Calculated results with some random noise added

1. Ga2O3 [C2/m], substitutional N on the O sublattice diffusing with a O vacancy [+1], β-phase: approximate HSE06 migration barrier (along [0 1 0]) 2.73 eV
2. Al2O3, +2 state of mobile interstitial Ru, corundum: approximate HSE06 (remark: At the highest saddle the closed shell isn't the lowest electronic state) migration barrier (along [0 0 1]) 4.87 eV
3. AlAs [F-43m], Zn hopping via vacancies, zinc-blende, on Al's site, paired with a vacancy of Al, charge -4: approximate HSE06 (remark: The guest and the vacancy have formal charges of one sign, so they may repel, and be kept together only by the definition) rate-limiting migration barrier (in all three dimensions) 1.96 eV
4. CaF2, P interstitial carrying total charge +5, fluorite-type: approximate r2SCAN (remark: 7 of the search's elastic bands or relaxations gave no result, which could hide a lower path; In r2SCAN a form with the displaced host atom further from the guest, or the host further rearranged, lies up to 0.1 eV below the lowest compact form; In r2SCAN the search met a form with two or more host atoms on other elements' sites, 2.6 eV under the path's top) migration enthalpy (in all three dimensions) 2.74 eV
5. zinc-blende ZnTe, diffusing Sn interstitials carrying total charge +2: approximate HSE06 migration barrier (in all three dimensions) 0.81 eV
6. rock-salt MgO, -1 state of P on interstitial sites: approximate HSE06 migration barrier (in all three dimensions) 1.43 eV
7. Y2O3 [Ia-3], diffusing Cu interstitials, q = +1, bixbyite: approximate HSE06 (remark: The test that the top is a first-order saddle didn't settle) migration barrier (in all three dimensions) 1.04 eV
8. LiTaO3 [R3c], migration of interstitial Ag, rhombohedral, charge +2, unpaired electrons: 1: approximate HSE06 activation energy for migration (within the (0 0 1) plane) 1.46 eV
9. HfSiO4 [I41/amd], diffusing K interstitials [+1], zircon-type: approximate HSE06 energy barrier for diffusion (excluding formation) (along [0 0 1]) 0.18 eV
10. fluorite-type CoSi2, Ge on the Si site paired with a Si vacancy: approximate r2SCAN migration enthalpy (in all three dimensions) 2.18 eV
11. BeO [P63mc], interstitially diffusing Li in the +1 charge state, wurtzite: approximate r2SCAN rate-limiting migration barrier (within the (0 0 1) plane) 1.89 eV
12. Sc2O3 [Ia-3], Pd in interstitial configuration in the 0 charge state, bixbyite: approximate HSE06 migration barrier (in all three dimensions) 1.05 eV
13. BN, Mg_B–V_B complex, q = -4, zinc-blende: approximate r2SCAN (remark: The guest and the vacancy have formal charges of one sign, so they may repel, and be kept together only by the definition) diffusion barrier (in all three dimensions) 3.64 eV
14. GaAs [F-43m], Ge on the Ga site paired with a Ga vacancy in charge state -2, zinc-blende: approximate r2SCAN hopping barrier for long-range diffusion (in all three dimensions) 2.57 eV
15. GaP [F-43m], Ta atom at an interstitial site carrying total charge 0, zinc-blende, unpaired electrons: 1: approximate r2SCAN (remark: The search reached its limit of time before it had tried every likely hop, so a lower path is likelier than usual; If the spin changes on the way, to 3 unpaired electrons, the barrier in r2SCAN could be as low as 1.66 eV; If the spin changes on the way, to 3 unpaired electrons, the barrier in HSE06 could be as low as 1.70 eV) long-range migration barrier (in all three dimensions) 2.13 eV
16. MoS2, Cl(S) diffusing via V(S) in the +1 charge state, bulk 2H: approximate r2SCAN (remark: In r2SCAN, at the highest saddle, a mostly empty level lies below the host's valence edge, so the defect may not quite hold this charge there) migration energy (within the (0 0 1) plane) 2.56 eV